Machine-learning estimates, not calculations

1. cubic cadmium sulfide (100) on rhombohedral cuprous ferrite (01-12): ML-estimated r²SCAN+rVV10 work of separation 0.77 J/m²
2. hexagonal strontium (10-10) on hexagonal holmium (0001): ML-estimated r²SCAN+rVV10 work of separation 1.43 J/m²
3. hexagonal niobium gallium carbide (0001) on hexagonal CaIn2P2 (0001): ML-estimated r²SCAN+rVV10 (remark: this method failed a lab check: work of separation) work of separation 2.91 J/m²
4. palladium (111)/tantalum hemicarbide (0001) stack: ML-estimated r²SCAN+rVV10 (remark: this method has passed no lab check, and failed one on pairs that react) work of separation 5.62 J/m²
5. cubic scandium trialuminide (110) on antiperovskite Ti3InN (110): ML-estimated r²SCAN+rVV10 work of separation 4.26 J/m²
6. Cmc21 BaMgF4(010) on P-4m2 InGaP2(001) [zincblende (100)]: ML-estimated r²SCAN+rVV10 work of separation 0.42 J/m²
7. Cmcm ScGe(111) on Cmcm HfGe2(010): ML-estimated r²SCAN+rVV10 work of separation 2.1 J/m²
8. P4/mmm MnIr(112) on P63/mmc Mo2GaC(10-10): ML-estimated r²SCAN+rVV10 work of separation 3 J/m²
9. orthorhombic trinickel boride (010) on fcc aluminum (110): ML-estimated r²SCAN+rVV10 work of separation 4.68 J/m²
10. rhombohedral titanium(III) oxide (01-12) on tetragonal tantalum dioxide (101): ML-estimated r²SCAN+rVV10 work of separation 2.89 J/m²
11. C15 ScNi2 (100) on cubic barium selenide (100): ML-estimated r²SCAN+rVV10 (remark: this method failed a lab check: work of separation) work of separation 1.47 J/m²
12. Cmcm YSi(111) on Pnma LaScO3(001): ML-estimated r²SCAN+rVV10 (remark: this method failed a lab check: work of separation) work of separation 1.81 J/m²
13. P6/mmm SrPd5(10-10) on Pmn21 AgCd2GaS4(010): ML-estimated r²SCAN+rVV10 (remark: this method failed a lab check: work of separation) work of separation 1.62 J/m²
14. hexagonal yttrium diboride (11-20) on C15 YNi2 (100): ML-estimated r²SCAN+rVV10 work of separation 2.99 J/m²
15. P63/mmc WS2(0001) on F-43m GaP(110): ML-estimated r²SCAN+rVV10 work of separation 0.26 J/m²
16. tetragonal PdHg (101) on hexagonal Zr3Al3C5 (0001): ML-estimated r²SCAN+rVV10 work of separation 2.75 J/m²
17. Cu3Au (111)/lanthanum indate (010) stack: ML-estimated r²SCAN+rVV10 (remark: this method failed a lab check: a work of adhesion's change between two substrates) work of separation 1.89 J/m²
18. tetragonal dicobalt boride (101) on hexagonal beryllium (10-10): ML-estimated r²SCAN+rVV10 work of separation 4.51 J/m²
19. P4/mmm MnPt(110) on R-3 CaSnO3(10-14): ML-estimated r²SCAN+rVV10 (remark: this method failed a lab check: work of separation) work of separation 1.76 J/m²
20. tetragonal MnIr (101) on tetragonal magnesium fluoride (101): ML-estimated r²SCAN+rVV10 (remark: this method failed a lab check: work of separation) work of separation 1.07 J/m²
21. hexagonal magnesium (10-10) on cubic TiW (111) [bcc (111)]: ML-estimated r²SCAN+rVV10 work of separation 2.67 J/m²
22. Fm-3m Ir(110) on P63/mmc Ru2B3(10-10): ML-estimated r²SCAN+rVV10 work of separation 4.97 J/m²
23. hexagonal CaIn2P2 (10-10) on rhombohedral RbSmS2 (10-14): ML-estimated r²SCAN+rVV10 work of separation 0.6 J/m²
24. Al3Sc(111) on TiO2(001) (brookite structure): ML-estimated r²SCAN+rVV10 (remark: this method failed a lab check: a work of adhesion's change between two substrates) work of separation 1.58 J/m²